Rough figures, taken from calculations and perturbed at random.

The approximate HSE06 functional places the pairing energy (isolated defects minus complex) for neutral defects for the (Nb(Hf)–Mg(Hf)) defect complex in m-hafnium(IV) oxide at about 2.3 eV.
The entry for Nb on Hf's site next to Sc on Hf's site in monoclinic HfO2 (P21/c) records the approximate HSE06 pairing energy (isolated defects minus complex) for Nb(Hf) (q = -1) + Sc(Hf) (q = -1) -> (Nb(Hf)–Sc(Hf)) (q = -2) as 0.00 eV.
The approximate HSE06 E_CBM - E(-1/-2) for the (Ti(Al)–Be(Al)) defect complex in wurtzite aluminium nitride (P6₃mc) is 0.55 eV.
For the energy required to form a vacancy for diffusion of the Ta(W)-V(W) complex in bcc wolfram (Im-3m), the approximate r²SCAN value is 3.81 eV.
In the case of interstitial Ga diffusion in zinc blende boron nitride (F-43m, +1 charge state), the energy barrier for three-dimensional migration from approximate r²SCAN is 5.58 eV.
